## Ti4N (space group C2/m)
ML-r²SCAN results
estimated Eg: 0.0 eV

## Sr₂Co₅OF₁₇ (space group #35)
ML-HSE results
estimated Eg: 3.2 eV